Estimates for ideal, clean interfaces

Task: estimate the ML-r2SCAN+rVV10 result for Pnma InSbS3(001) with a P-3m1 CaI2(0001) overlayer.
Answer: work of separation 0.16 J/m²

Task: estimate the ML-r2SCAN+rVV10 result for I4/mcm Nb5Ge3(110) with a Fm-3m Ca(100) overlayer.
Answer: work of separation 2.18 J/m²

Task: estimate the ML-r2SCAN+rVV10 result for Cmcm NbB(111) on P63/mmc MoS2(0001) (remark: this method failed a lab check: work of separation).
Answer: work of separation 1.04 J/m²

Q: What does ML-r2SCAN+rVV10 give for Cmmm Ta5B6(010) on Pm-3m VTc(110)?
A: The work of separation is 6.02 J/m².

Q: What does ML-r2SCAN+rVV10 give for Pm-3m SrHg(111) with an I4/mmm Mn2Au(110) overlayer?
A: The work of separation is 1.6 J/m².

Task: estimate the ML-r2SCAN+rVV10 result for P4/mmm FePt(001) on Fd-3m MgIn2S4(100) (remark: this method failed a lab check: work of separation).
Answer: work of separation 2.07 J/m²

Q: What does ML-r2SCAN+rVV10 give for I4/mcm Zr2Ni(101) with a Fm-3m ThN(100) overlayer?
A: The work of separation is 2.61 J/m².

Task: estimate the ML-r2SCAN+rVV10 result for C2/m CuAl(10-1) with an I4/mmm TiH2(101) overlayer.
Answer: work of separation 1.88 J/m²

Q: What does ML-r2SCAN+rVV10 give for P2_13 OsSi(110) with a Pm-3m FeCo(110) overlayer (remark: this method failed a lab check: work of separation)?
A: The work of separation is 4.26 J/m².

Task: estimate the ML-r2SCAN+rVV10 result for R-3m KDyS2(0001) with a P6_3/mmc Lu(0001) overlayer (remark: this method failed a lab check: work of separation).
Answer: work of separation 0.31 J/m²

Q: What does ML-r2SCAN+rVV10 give for Fm-3m DyH2(111) with a P6_3/mmc Lu(0001) overlayer?
A: The work of separation is 1.99 J/m².

Q: What does ML-r2SCAN+rVV10 give for P-6m2 NbN(10-11) with a Cmce Ga(100) overlayer?
A: The work of separation is 2.91 J/m².